Machine-learning estimates, not calculations

- monoclinic Ga2O3, substitutional In on the Ga site as a nearest neighbour of Ta occupying one Ga site: surrogate HSE06 (remark: shallow levels aren't counted) transition level below conduction band (+1/0) 0.36 eV
- α-Al2O3, first-neighbour pair formed by Na occupying one Al site and substitutional Y on the Al site: ML-estimated HSE06 (remark: shallow levels aren't counted) CBM-referenced depth of ε(-1/-2) 6.41 eV
- zircon-type ZrSiO4, 1NN complex of P at a site normally held by Si with a single Ge atom replacing Zr: ML-estimated HSE06 binding energy (positive if they attract) (Ge_Zr(-2) + P_Si(+1) → Ge_Zr–P_Si(-1)) 0.93 eV
- diamond cubic Si (space group Fd-3m), gold in place of one silicon atom next to palladium replacing a silicon atom: ML-estimated HSE06 fixed-charge binding energy (q = -2) 1.37 eV
- HfZrO4 (space group Pc), La on Zr's site next to interstitial O, an ordered alloy: ML-estimated HSE06 binding energy (positive if they attract) (La_Zr(-1) + O_i(0) → La_Zr–O_i(-1)) 0.46 eV
- fluorite CaF2, Ba_Ca-Y_Ca pair: ML-predicted HSE06 binding energy of the complex formed via Ba_Ca(0) + Y_Ca(+1) → Ba_Ca–Y_Ca(+1) 0.11 eV
- GeO2, interstitial B atoms, q = +3, rutile: surrogate HSE06 migration barrier 1.05 eV
- GaSb (space group F-43m), diffusing Ti interstitials, q = +4, zinc-blende: surrogate r2SCAN migration barrier 1.39 eV
- rhombohedral perovskite LaAlO3, P_La-C_i pair: surrogate HSE06 energy released by the reaction P_La(+2) + C_i(+4) → P_La–C_i(+6) 0.73 eV
- 4H-SiC, Ca on the C site beside substitutional B on the Si sublattice: ML-predicted HSE06 equilibrium binding energy at the conduction band's bottom -0.02 eV
- α-quartz SiO2, substitutional Al on the Si sublattice paired with N in place of one O atom: ML-HSE06 (remark: shallow levels aren't counted) transition level for -1/-2 relative to the VBM 5.37 eV
- monoclinic HfO2 (space group P21/c), C-on-O substitution and the Na_Hf substitutional defect side by side: surrogate HSE06 binding energy (attraction positive) for C_O(0) + Na_Hf(-3) → C_O–Na_Hf(-3) 0.59 eV